# ML estimates for real and hypothetical materials

[ML-r2SCAN meta-GGA] YAu3Sc4O12 in Im-3: hole effective mass = 2.22 m₀
[ML-r²SCAN+rVV10] Br6LiPu in C2/m: hole effective mass = 2.20 m₀
[ML-r2SCAN meta-GGA] Pr2PdPbO7 in P1: hole effective mass = 2.83 m₀
[ML-r²SCAN+U+rVV10] Cl6EuMn in P1: hole effective mass = 4.8 m₀
[ML-r²SCAN+rVV10] AlS2Tl in Ibam: hole effective mass = 0.59 m₀
[ML-r²SCAN+rVV10] K2NaAs in P63/mmc: hole effective mass = 3.24 m₀
[ML-r²SCAN+rVV10] C32H32Bi2O3 in C2: hole effective mass = 8.5 m₀
[ML-r2SCAN meta-GGA] C6Cu2FeO18Sr3 in I4_122: hole effective mass = 17.5 m₀
[ML-r2SCAN meta-GGA] B4H12O3Sr3 in Cmc2_1: hole effective mass = 2.98 m₀
[ML-r2SCAN meta-GGA] LaBiO2Te in P21: hole effective mass = 0.83 m₀
[ML-r²SCAN+rVV10] IrKSSe in P-3m1: hole effective mass = 1.04 m₀
[ML-r²SCAN+rVV10, averaged at 300 K] CuS4YZr in Imma: direction-averaged hole mass = 0.73 m₀
[ML-r²SCAN+rVV10] Br4Ce2Cs6Cu3I9 in P4_2/m: hole effective mass = 22.2 m₀
[ML-r2SCAN meta-GGA] Ca3O13Ti4Zn2 in Cc: hole effective mass = 5.2 m₀
[an ML model of a calculation of effective masses (r²SCAN on HSE06's structure, without spin-orbit coupling)] O6TiZr2 in P4_2/mnm: direction-averaged hole mass = 1.86 m₀
[ML-r²SCAN+rVV10] C10H8Cl2N2O2 in Pm: hole effective mass = 5.2 m₀
[ML-r2SCAN meta-GGA] Na3Al2V3O12 in Ia-3d: hole effective mass = 5.2 m₀
[ML-r²SCAN+rVV10] AgGe2AsSe6 in I4/m: hole effective mass = 0.72 m₀
[ML-r2SCAN meta-GGA] KO2SeTa in P4mm: hole effective mass = 0.91 m₀
[ML-r²SCAN+rVV10] Bi2NPSr6 in P2_1/c: hole effective mass = 0.74 m₀
[ML-r²SCAN+rVV10] PaRb2Te6U in Fm-3m: hole effective mass = 0.44 m₀
[ML-r²SCAN+U] Co15O28 in P-1: hole effective mass = 7.6 m₀
[ML-r²SCAN+rVV10] MnN2Br2 in C2/m: hole effective mass = 3.3 m₀
[ML-r²SCAN+U] Mg6CrO8 in Fm-3m: hole effective mass = 6.2 m₀